Estimated by a model fitted to DFT

Calculations on CuPN2(110) on RbLaO2(0001) with ML-estimated r²SCAN+rVV10 yield a work of separation of 0.51 J/m².
With ML-estimated r²SCAN+rVV10, we obtain for FeNi(100) on technetium(0001) a work of separation of 4.52 J/m².
With ML-estimated r²SCAN+rVV10, we obtain for Fm-3m Ir(111) on R-3m RbLaS2(0001) (remark: this method failed a lab check: work of separation) a work of separation of 0.43 J/m².
With ML-estimated r²SCAN+rVV10, we obtain for titanium digermanide (111) on indium(101) a work of separation of 1.08 J/m².
With ML-estimated r²SCAN+rVV10, we obtain for titanium diselenide (0001) on cobalt distannide (110) a work of separation of 0.56 J/m².
Calculations on LaMg2(111) on sodium(111) with ML-estimated r²SCAN+rVV10 yield a work of separation of 1.12 J/m².
With ML-estimated r²SCAN+rVV10, we obtain for titanium disilicide (001) [Fddd] on lanthanum monosulfide (100) a work of separation of 1.88 J/m².
With ML-estimated r²SCAN+rVV10, we obtain for an AgMg(110) coating on molybdenum monocarbide (10−11) (tungsten carbide type) (remark: this method has passed no lab check, and failed one on pairs that react) a work of separation of 2.46 J/m².
Calculations on hexagonal lanthanum(0001) on ErMg(110) with ML-estimated r²SCAN+rVV10 yield a work of separation of 1.86 J/m².
With ML-estimated r²SCAN+rVV10, we obtain for C2/c Cu6Sn5(001) on C2/c SrSiO3(100) (remark: this method failed a lab check: work of separation) a work of separation of 0.8 J/m².
With ML-estimated r²SCAN+rVV10, we obtain for aluminum diboride (0001) on pentatitanium trisilicide (10-10) a work of separation of 4.76 J/m².
With ML-estimated r²SCAN+rVV10, we obtain for chromium aluminum carbide (10-10) on Ta3B2(110) a work of separation of 3.47 J/m².
With ML-estimated r²SCAN+rVV10, we obtain for Hf3AlN(001) on titanium aluminide (110) a work of separation of 3.25 J/m².
Calculations on arsenic telluride (100) on gadolinium orthogallate (100) with ML-estimated r²SCAN+rVV10 yield a work of separation of 0.27 J/m².
Calculations on gadolinium scandate (100) on strontium pyrotantalate (010) with ML-estimated r²SCAN+rVV10 yield a work of separation of 1.39 J/m².
Calculations on samarium(0001) on dititanium oxide (01-11) with ML-estimated r²SCAN+rVV10 yield a work of separation of 2.45 J/m².
With ML-estimated r²SCAN+rVV10, we obtain for zirconium disilicide (001) on tetragonal molybdenum dioxide (101) a work of separation of 2.47 J/m².
Calculations on protactinium(101) on pentatungsten trisilicide (101) with ML-estimated r²SCAN+rVV10 yield a work of separation of 4.13 J/m².
Calculations on titanium trialuminide (001) on germanium(110) with ML-estimated r²SCAN+rVV10 (remark: this method failed a lab check: work of separation) yield a work of separation of 2.67 J/m².
Calculations on palladium(110) on gallium selenide (0001) [P63/mmc] with ML-estimated r²SCAN+rVV10 (remark: this method failed a lab check: work of separation) yield a work of separation of 1.13 J/m².
With ML-estimated r²SCAN+rVV10, we obtain for Co2MnGa(100) on aluminum(110) a work of separation of 4 J/m².
Calculations on SrGa4(112) on Ba2PdF6(100) with ML-estimated r²SCAN+rVV10 (remark: this method failed a lab check: work of separation) yield a work of separation of 1.1 J/m².
Calculations on strontium titanate (100) on scandium fluoride (110) with ML-estimated r²SCAN+rVV10 yield a work of separation of 1.05 J/m².
With ML-estimated r²SCAN+rVV10, we obtain for Fd-3m C(100) on P63mc InN(10-10) a work of separation of 2.89 J/m².
With ML-estimated r²SCAN+rVV10, we obtain for P-4m2 InGaSb2(100) [zincblende (110)] on R-3m KLaO2(0001) a work of separation of 0.31 J/m².
With ML-estimated r²SCAN+rVV10, we obtain for RbTmS2(10-14) on scandium fluoride (110) a work of separation of 0.76 J/m².
With ML-estimated r²SCAN+rVV10, we obtain for SmRh(110) on AgCd2GaS4(100) (remark: this method failed a lab check: work of separation) a work of separation of 1.87 J/m².
Calculations on titanium diboride (0001) on diplatinum silicide (112) with ML-estimated r²SCAN+rVV10 yield a work of separation of 4.77 J/m².
Calculations on Ta4N5(100) on platinum silicide (100) with ML-estimated r²SCAN+rVV10 yield a work of separation of 2.61 J/m².
Calculations on Fm-3m Ca(100) on P42/mnm RuO2(101) with ML-estimated r²SCAN+rVV10 yield a work of separation of 3.8 J/m².
With ML-estimated r²SCAN+rVV10, we obtain for TbZn(110) on Mo3B2(201) a work of separation of 3.57 J/m².
Calculations on F-43m NiMnSb(100) on Pm-3m KTaO3(100) with ML-estimated r²SCAN+rVV10 (remark: this method failed a lab check: work of separation) yield a work of separation of 1.05 J/m².